Estimates for ideal, clean interfaces

Sr(111) deposited on HfSi2(111) (C49 structure) / ML-predicted r²SCAN+rVV10 (remark: this method has passed no lab check, and failed one on pairs that react) / interfacial work of separation: 1.93 J/m2